Within ML-DFT (r2SCAN), RbCa(NO2)3 (R3) is found to have a total intensity of the IR-active modes of 3688 km/mol. the (05$\bar{5}$4) ZnBeSiO$_4$ surface (R3c) (from the bulk band edges) was studied in ML-hybrid DFT (HSE06), where its electron affinity (EA) equals 2.75 eV. Within ML-r2SCAN+rVV10 and r2SCAN, CsRb$_2$Br$_3$ (P$\bar{3}$m1) is found to have a polaron binding energy for electrons of 62 meV. Within ML-DFT (r2SCAN), Sc3IrAl3Ge2 (Fdd2) is found to have a daylight transmission at 10 nm thickness of 22.4 %. C$_8$H$_{13}$As$_2$NO (P2$_1$) was studied in ML-r2SCAN+rVV10, where its electron DOS effective mass equals 4.4 m₀. Sr$_8$CeGa$_2$Ir$_4$ (C2/m) was studied in ML-DFT (r2SCAN), where its ε$_2$ at 0.5 eV excluding the intraband (Drude) term equals 46. Sr$_{21}$Mg$_8$Zn$_4$Bi$_{36}$ (Pm) was studied in ML-r2SCAN+rVV10, where its vibrational contribution to the free energy at 50 K equals 15.4 meV/atom. an InGaAs (In content 68.75%)/InAlAs (In content 25%) heterostructure (substrate: AlP(110)) was studied in ML-HSE06 + SOC, where its predicted band gap E$_g$ of the first layer equals 0.411 eV.